At the ML-r2SCAN+rVV10 with HSE06 band edges level, the cubic KHgF3(100)/cubic PbS(110) heterojunction, lattice match 2 shows a valence-band offset (KHgF3 minus PbS) of -1.96 eV.

At the ML-r2SCAN+rVV10 with HSE06 band edges level, the orthorhombic SnS(100)/tetragonal MgH2(110) heterojunction, lattice match 2 shows a valence-band offset (SnS minus MgH2) of 2.60 eV.